Properties predicted by machine learning for real and hypothetical materials.

compound; symmetry; method; result
C₁₀H₁₃N₃O₇; P2₁, monoclinic; ML-r2SCAN; high-frequency relative permittivity 2.7
AlPaO₄; I4₁md, tetragonal; ML-r2SCAN; high-frequency relative permittivity 4.5
C3GeO8; C222; ML-HSE06; high-frequency relative permittivity 2.5
Y4Sn5Te2Se8; Cm; ML-r2SCAN; r2SCAN electronic dielectric constant 15
Ca₄PtO₆; R3̄c, rhombohedral; ML-r2SCAN; r2SCAN electronic dielectric constant 4.4
TeS; C2, monoclinic; ML-r²SCAN and r²SCAN+rVV10; high-frequency relative permittivity 11
Rb₂Mo₃Se₁₀; C2/c, monoclinic; ML-r2SCAN; high-frequency relative permittivity 7.4
ZnBeSe2; R3m; ML-HSE06+D3; high-frequency relative permittivity 5.8
C₁₇H₁₈O₅; C2, monoclinic; ML-HSE06; high-frequency relative permittivity 2.7
Hf₆WO₆N₆; R3̄, rhombohedral; ML-r2SCAN; high-frequency relative permittivity 6.9
LaTa₃O₉; P2₁/m, monoclinic; ML-r2SCAN; high-frequency relative permittivity 4.9
AgCl; P6₃mc, hexagonal; ML-r2SCAN; r2SCAN electronic dielectric constant 3.7